# ML estimates for known or invented materials

With ML-r2SCAN+rVV10, we obtain for Ni(111) on Pt2Si(101) (ThH2 structure) (remark: this method failed a lab check) a work of interfacial separation per unit area of 3.22 J/m².
With ML-HSE06 + SOC, we obtain for a Ge<sub>0.5625</sub>Si<sub>0.4375</sub>/Ge<sub>0.21875</sub>Si<sub>0.78125</sub> heterostructure, strained to Si<sub>0.875</sub>Ge<sub>0.125</sub> (001) (remark: this method failed a lab check) a conduction-band edge of Si<sub>0.78125</sub>Ge<sub>0.21875</sub> above that of Si<sub>0.4375</sub>Ge<sub>0.5625</sub> of -0.14 eV.
With ML-DFT (r2SCAN), we obtain for Hf7Nb3Cd9In21 in Aem2 a plasma frequency ω<sub>p</sub> of 2.71 eV.
With ML-RPBE, we obtain for the (001) surface of BaCu3V2 in C2/m a RPBE adsorption energy of S of -2.18 eV.